Machine-learning estimates, not calculations

We ran surrogate HSE06 on fluorine replacing an oxygen atom next to niobium on the hafnium site in monoclinic HfO2 (space group P21/c) and found that its fixed-charge binding energy (q = +2) is -0.31 eV. When Sn on the Y sublattice directly beside the F interstitial in bixbyite Y2O3 is calculated with estimated HSE06, the binding energy of the +1 complex is 0.08 eV. We ran ML-HSE06 on the 1NN complex of B substituting for C with Be substituting for C in 4H-SiC and found that its binding energy associated with B_C(-1) + Be_C(0) → B_C–Be_C(-1) is 0.77 eV. We ran surrogate HSE06 on a nearest-neighbor pair of a phosphorus atom occupying an aluminum site and calcium in place of one aluminum atom in wurtzite AlN (space group P63mc) and found that its binding energy (positive if they attract) (between neutral defects) is 3.55 eV. We ran ML-predicted HSE06 on Nb on Al's site next to interstitial K in θ-Al2O3 and found that its fixed-charge binding energy for Nb_Al(0) + K_i(+1) → Nb_Al–K_i(+1) is 0.31 eV. We ran ML-predicted HSE06 on the nearest-neighbour configuration of Fe at an interstitial site and interstitial H in wurtzite ZnO (remark: shallow levels aren't counted) and found that its thermodynamic charge transition level (+3/+2) from the valence band is 0.84 eV. We ran surrogate r2SCAN on Mn_int^+2 in Si (space group Fd-3m) (diamond-cubic) and found that its migration barrier is 0.74 eV. We ran surrogate HSE06 on P at a N site beside a Mg_B substitution in bulk hexagonal BN (remark: shallow levels aren't counted) and found that its +4/+3 thermodynamic level (from VBM) is 0.15 eV. When the O vacancy paired with one Ba atom in place of a host Zr atom at nearest-neighbour distance in HfZrO4 (space group Pc) (an ordered alloy) is calculated with surrogate HSE06, the pair binding energy at total charge -2 is 0.72 eV. We ran ML-predicted r2SCAN on Cr_int carrying total charge +1 in α-quartz SiO2 and found that its migration barrier is 0.4 eV. When a nearest-neighbor pair of Li on the Zn site and As substituting for Ga in InGaZnO4 (space group P2/m) (an ordered alloy) is calculated with surrogate HSE06, the neutral-state association energy is 2.7 eV. We ran ML-r2SCAN on F_Ta bound to a nearest-neighbour Ta vacancy in TaC (rock-salt) and found that its hopping barrier for long-range diffusion is 4.76 eV. When Ag substituting for Ge next to Te on the O site in quartz-type GeO2 is calculated with surrogate HSE06 (remark: shallow levels aren't counted), the transition level above valence band (-1/-2) is 4.07 eV. We ran ML-estimated HSE06 on N on O's site next to interstitial Co in Cu2O (space group Pn-3m) (remark: shallow levels aren't counted) and found that its +2/+1 ionization level above the VBM is 0.04 eV. When a C_Te substitution paired with a C_i interstitial in zinc-blende CdTe is calculated with surrogate HSE06 (remark: shallow levels aren't counted), the transition level above valence band (+2/0) is 0.06 eV. We ran ML-predicted HSE06 on a complex of Al substituting for Ti and the Mo_Ti substitutional defect at nearest-neighbour separation in anatase (TiO2) and found that its neutral complex dissociation energy is 2.77 eV. We ran ML-predicted r2SCAN on N(i) [-3] in SrTiO3 (space group I4/mcm) (tetragonal) and found that its hopping barrier for long-range diffusion is 1.6 eV. When the nearest-neighbour pair of an interstitial Cu atom and Ag at a site normally held by Mg in MgO (space group Fm-3m) is calculated with surrogate HSE06 (remark: shallow levels aren't counted), the +3/+2 charge-state transition energy above the VBM is 0.11 eV. When a complex of Ga substituting for In and substitutional Y on the In sublattice in zinc-blende InP is calculated with ML-estimated HSE06, the charge-neutral pair binding energy is 0.02 eV. When a vacancy left by a missing As atom adjacent to the Y_Ga substitutional defect in zinc-blende GaAs is calculated with ML-estimated HSE06 (remark: shallow levels aren't counted), the energy of the -1/-2 transition above the valence band top is 1.33 eV. When C on Ga's site next to Ca on Ga's site in wurtzite GaN is calculated with ML-predicted HSE06, the complex binding energy with E_F at the valence band's top is 1.33 eV. When the nearest-neighbour pair of an extra C atom between lattice sites and a single Cu interstitial in monoclinic ZrO2 is calculated with estimated HSE06 (remark: shallow levels aren't counted), the ε(-1/-3) above the valence band maximum is 4.99 eV. We ran estimated HSE06 on As substituting for N paired with Zn substituting for Si at nearest-neighbour distance in β-Si3N4 (space group P63/m) and found that its pair binding energy (As_N(+1) + Zn_Si(0) → As_N–Zn_Si(+1)) is 3.4 eV. When the -2 state of S on interstitial sites in LaAlO3 (space group R-3c) (rhombohedral) is calculated with surrogate r2SCAN, the diffusion barrier is 1.3 eV. When the +2 state of mobile interstitial Sr in InGaAs2 (space group P-4m2) (ordered zinc-blende) is calculated with ML-estimated HSE06, the migration enthalpy is 1.24 eV. When the first-neighbour pair formed by one Fe atom in an interstitial position and substitutional Mg on the La site in hexagonal La2O3 (space group P-3m1) is calculated with ML-estimated HSE06, the binding energy (positive if they attract) (Mg_La(-1) + Fe_i(+4) → Mg_La–Fe_i(+3)) is 1.64 eV. We ran ML-HSE06 on one Fe atom in place of a host Ga atom immediately neighbouring one As atom in place of a host O atom in β-Ga2O3 (remark: shallow levels aren't counted) and found that its transition level above valence band (+3/+2) is 1.62 eV. We ran ML-estimated HSE06 on the Si_Zn-Cu_i complex in zinc-blende ZnS (remark: shallow levels aren't counted) and found that its thermodynamic charge transition level (+3/+1) from the valence band is 1.54 eV. We ran estimated r2SCAN on the 0 state of Pt interstitial in litharge-type SnO and found that its migration barrier is 0.85 eV.